{"formula": "VCo2Cu", "sg": "R-3m", "xc": "ML-r2SCAN, quasi-harmonic to first order", "mean linear thermal expansion coefficient at 300 K from r2SCAN [ppm/K]": 11}
{"formula": "monolayer BiOBr on In(101)", "xc": "ML-r2SCAN+rVV10", "Wad (unrelaxed) [J m⁻²]": 0.3}
{"formula": "Mg8Zn2In", "sg": "Immm", "case": "neutral indium-site vacancy, In-rich", "xc": "ML-DFT-r2SCAN", "E_f [eV]": 1.3}
{"formula": "Tl6HfO11", "sg": "Cmc21", "xc": "ML-PBE0", "remark": "without LO-TO splitting", "highest phonon wavenumber at q = 0 (without LO–TO splitting) [cm-1]": 670}
{"formula": "LiCa2C3H", "sg": "P4/mbm", "case": "boron dopant on a carbon site, in the growth that favours it most", "xc": "ML-r2SCAN with HSE06 band edges", "remark": "further charges may be stable", "formation energy (EF = Eg/2) [eV]": 0.3}
{"formula": "InP–amorphous AlTaO4 interface", "xc": "ML-r2SCAN with hybrid band edges", "remark": "a learned potential made the glass; this method failed a lab check", "conduction band offset (AlTaO4 relative to InP) [eV]": 2.4}
{"formula": "O5H4", "sg": "P21/m", "case": "(10-1) surface plane", "xc": "ML-r2SCAN+rVV10", "surface formation energy [J m⁻²]": 0.3}
{"formula": "lithium metathioborate (LiBS2)", "sg": "I-42d", "case": "(111) surface plane", "xc": "ML-r2SCAN+rVV10", "VBM depth below vacuum [eV]": 5.5}
{"formula": "In3Sr2Ge5", "sg": "Ibam", "case": "(121) surface plane", "xc": "ML-DFT-r2SCAN", "work function φ [eV]": 3.7}
{"formula": "ordered Sn0.75Ge1.25S3", "sg": "P-3", "xc": "ML-r2SCAN+rVV10", "bulk modulus [GPa]": 25}
{"formula": "UZr2Se6", "sg": "P-31m", "case": "interstitial selenium", "xc": "ML-r2SCAN with HSE06 band edges", "remark": "further charges may be stable", "(0/+) thermodynamic transition level above the valence band edge [eV]": 0.3}
{"formula": "Sc3Hf deposited on amorphous ZrO2", "xc": "ML-DFT-r2SCAN", "remark": "a learned potential made the glass; this method failed a lab check", "gate electrode EWF [eV]": 3.6}
{"formula": "Zr3Al deposited on amorphous HfO2", "xc": "ML-DFT-r2SCAN", "remark": "a learned potential made the glass; this method failed a lab check", "gate electrode EWF [eV]": 3.5}
{"formula": "junction between AlAs0.125P0.75Sb0.125 and Ge on a (110) GaAs substrate", "xc": "ML-HSE06 with spin–orbit coupling", "remark": "this method failed a lab check", "Ev(AlAs0.125P0.75Sb0.125) - Ev(Ge) [eV]": -1.2}
{"formula": "ZrRh2", "sg": "Fd-3m", "xc": "ML-DFT-r2SCAN", "plasma frequency ωp [eV]": 3.8}
{"formula": "Pm-3m NbIr3(100) on P63/m Si3N4(10-10)", "xc": "ML-r2SCAN+rVV10 with HSE06 band edges", "remark": "this method failed a lab check", "φBn [eV]": 3.6}
{"formula": "Cs2Th2B2C19", "sg": "P63/mmc", "case": "(10-11) surface", "xc": "ML-DFT-r2SCAN", "surface formation energy [J m⁻²]": 1.2}
{"formula": "Cs2NiH6", "sg": "Fm-3m", "xc": "ML-DFT-r2SCAN", "estimated band gap [eV]": 3.6}
{"formula": "NaCuCl3", "sg": "C2/c", "xc": "ML-r2SCAN+rVV10", "shear modulus μ [GPa]": 11}
{"formula": "Ca3CuRhO6", "sg": "C2/c", "xc": "ML-PBEsol+U", "remark": "without LO-TO splitting", "highest phonon wavenumber at q = 0 (without LO–TO splitting) [cm-1]": 638}
{"formula": "Ca6Ga2Ge2Au15", "sg": "P-4m2", "xc": "ML-DFT-r2SCAN", "E_form [eV per atom]": -0.6}
{"formula": "strontium selenide (SrSe)", "sg": "P63/mmc", "case": "platinum interstitial, in the growth that favours it most", "xc": "ML-r2SCAN with HSE06 band edges", "remark": "further charges may be stable", "formation energy (EF = Eg/2) [eV]": 2.4}
{"formula": "La8GeSb5", "sg": "I-4", "xc": "ML-r2SCAN+rVV10", "estimated band gap [eV]": 0.0}
{"formula": "HgSi3N3", "sg": "Pm-3n", "xc": "ML-DFT-r2SCAN", "estimated band gap [eV]": 0.0}